Estimates from a network trained on simulations for materials that may not exist:

[ML-r2SCAN meta-GGA] Nb2CrCo3 [R-3m]: plasma frequency = 2.7 eV
[ML-r²SCAN+rVV10 with HSE06 band edges] P6/mmm La10Si8O3(10-10)/P-4m2 InGaSb2(100) [zincblende (110)] (remark: this method failed a lab check): electron barrier = 0.0 eV
[ML-r²SCAN+rVV10] MgGaAsSe [Pca2_1]: static dielectric constant = 10
[ML-r²SCAN+rVV10] bilayer GaH (remark: this method failed a lab check): work of separation = 0.30 J/m²